Approximate values: calculated results with some random noise added.

[approximate PBE0] The binding energy of the complex (La_Hf^0 + Mg_Hf^0 -> (La_Hf-Mg_Hf)^0, positive means attraction) for La on Hf's site next to Mg on Hf's site in monoclinic HfO2 (P21/c) (remark: the host may rearrange around La_Hf–Mg_Hf(0)) is 0.7 eV.
For reference, the approximate DFT (r2SCAN) binding energy of the complex (Ge_Ga^+ + P_N^0 -> (Ge_Ga-P_N)^+, positive means attraction) for Ge on Ga's site next to P on N's site in wurtzite GaN (P63mc) is 0.1 eV.
[approximate DFT (r2SCAN)] The binding energy of the complex (As_N^+ + Sc_Ga^0 -> (As_N-Sc_Ga)^+, positive means attraction) for the arsenic-scandium pair (As_N–Sc_Ga) in GaN is -0.28 eV.
If approximate DFT (r2SCAN) is used for the carbon-tin pair (C_O–Sn_Si) in alpha-quartz SiO2, the resulting binding energy of the complex (C_O^0 + Sn_Si^0 -> (C_O-Sn_Si)^0, positive means attraction) is 0.22 eV.
At the approximate hybrid DFT (HSE06) level, the binding energy of the complex (Fermi energy at the conduction band edge, positive means attraction) for Al on Ga's site next to Al on Ga's site in β-Ga2O3 (C2/m) is about 0.16 eV.
With approximate hybrid DFT (HSE06), the binding energy of the complex (Fermi energy at mid-gap, positive means attraction) for the gallium-hydrogen pair (Ga_Cd–H_i) in CdTe is -0.1 eV.
For Al on In's site next to N on O's site in bixbyite In2O3 (Ia-3) (remark: the host may rearrange around Al_In–N_O(+4)), we find the approximate hybrid DFT (HSE06) binding energy of the complex (Al_In^0 + N_O^4+ -> (Al_In-N_O)^4+, positive means attraction) to be about 1.4 eV.
Approximate hybrid DFT (HSE06) | the fluorine-fluorine pair (F_i–F_i) in fluorite CaF2 (remark: the host may rearrange around F_i(+1)) | binding energy of the complex (Fermi level at the host's own trapped hole's level, positive means attraction) | 0.01 eV
The approximate DFT (r2SCAN) number for the binding energy of the complex (N_O^3+ + Vac_Zn^0 -> (N_O-Vac_Zn)^3+, positive means attraction) of the nitrogen-vacancy pair (N_O–Vac_Zn) in ZnO (remark: N_O–v_Zn(+3) can rearrange into a lower defect; N_O–v_Zn can rearrange into a lower defect; the host may rearrange around N_O(+3)) is 4.25 eV.
[approximate hybrid DFT (HSE06)] The binding energy of the complex (Fermi energy at mid-gap, positive means attraction) for Ca on Ga's site next to Zr on Ga's site in beta-Ga2O3 (C2/m) is 0.65 eV.
Question: For the indium-vacancy pair (In_Ga–Vac_Ga) in GaAs (remark: In_Ga–v_Ga can rearrange into a lower defect; v_Ga can rearrange into a lower defect), what is the binding energy of the complex (In_Ga^0 + Vac_Ga^3- -> (In_Ga-Vac_Ga)^3-, positive means attraction) in approximate DFT (r2SCAN)? Answer: about 0.6 eV.
